{"compound": "Rb3Be2PaO6", "space_group": "P1", "system": "at 300 K", "method": "ML-DFT-r2SCAN", "isotopically pure lattice thermal conductivity [W/(m K)]": 1.22}